Surrogate-model predictions

Compound & Symmetry & System & Method & E_bind (isolated defects minus complex) for (F_O-Na_Hf)′′′′ from F_O′ + Na_Hf′′′ [eV] \\
\hline
HfO2 & Pca21 & F on O's site next to Na on Hf's site & ML-predicted DFT-HSE06 & 0.42 \\